Estimates from a network trained on simulations for materials that may not exist (not calculations):

Crystal & Functional & Remark & Work of separation [J/m²] \\
\hline
bilayer HfNCl & ML-r²SCAN+rVV10 & this method failed a lab check & 0.251 \\
bilayer PdClI2 & ML-r²SCAN+rVV10 & this method failed a lab check & 0.285 \\
bilayer GeTe & ML-r²SCAN+rVV10 & this method failed a lab check & 0.343 \\
bilayer VI2 & ML-r²SCAN+rVV10 & this method failed a lab check & 0.206 \\
bilayer SbI3 & ML-r²SCAN+rVV10 & this method failed a lab check & 0.192 \\
bilayer ThSe2I2 & ML-r²SCAN+rVV10 & this method failed a lab check & 0.209 \\
bilayer NaBi2O2Br6 & ML-r²SCAN+rVV10 & this method failed a lab check & 0.247 \\
bilayer ZrCl2 & ML-r²SCAN+rVV10 & this method failed a lab check & 0.251 \\
bilayer Ta3TeS7 & ML-r²SCAN+rVV10 & this method failed a lab check & 0.329 \\
bilayer GaSe3 & ML-r²SCAN+rVV10 & this method failed a lab check & 0.290 \\
bilayer Ti5As2Se4 & ML-r²SCAN+rVV10 & this method failed a lab check & 0.388 \\
bilayer SmTe3 & ML-r²SCAN+rVV10 & this method failed a lab check & 0.382 \\
bilayer HgAl2O4 & ML-r²SCAN+rVV10 & this method failed a lab check & 0.457 \\
bilayer InGeTe & ML-r²SCAN+rVV10 & this method failed a lab check & 0.253 \\
bilayer Sr2CoO2Br2 & ML-r²SCAN+rVV10 & this method failed a lab check & 0.334 \\
bilayer TaTe4Br & ML-r²SCAN+rVV10 & this method failed a lab check & 0.300 \\
bilayer AlSe & ML-r²SCAN+rVV10 & this method failed a lab check & 0.224 \\
bilayer ThSe3 & ML-r²SCAN+rVV10 & this method failed a lab check & 0.277 \\
bilayer Sr2FeO2I2 & ML-r²SCAN+rVV10 & this method failed a lab check & 0.281 \\
bilayer Nb2PdTe6 & ML-r²SCAN+rVV10 & this method failed a lab check & 0.360 \\
bilayer ScPSe4 & ML-r²SCAN+rVV10 & this method failed a lab check & 0.249 \\
bilayer SnCu2Te4 & ML-r²SCAN+rVV10 & this method failed a lab check & 0.392 \\
bilayer Pd2TlSe3 & ML-r²SCAN+rVV10 & this method failed a lab check & 0.526 \\
bilayer SrCl2(H2Se)2 & ML-r²SCAN+rVV10 & this method failed a lab check & 0.329 \\
bilayer AlNH3F3 & ML-r²SCAN+rVV10 & this method failed a lab check & 0.575 \\
bilayer USe2S & ML-r²SCAN+rVV10 & this method failed a lab check & 0.345 \\
bilayer Bi4Te3Ge3 & ML-r²SCAN+rVV10 & this method failed a lab check & 0.344 \\
bilayer Nb2NTe2 & ML-r²SCAN+rVV10 & this method failed a lab check & 0.369 \\
bilayer CoPS3 & ML-r²SCAN+rVV10 & this method failed a lab check & 0.294 \\
bilayer NaSnPO3F(OH) & ML-r²SCAN+rVV10 & this method failed a lab check & 0.565 \\
bilayer LaNi2Se3 & ML-r²SCAN+rVV10 & this method failed a lab check & 0.406 \\
bilayer ZrTeS & ML-r²SCAN+rVV10 & this method failed a lab check & 0.283 \\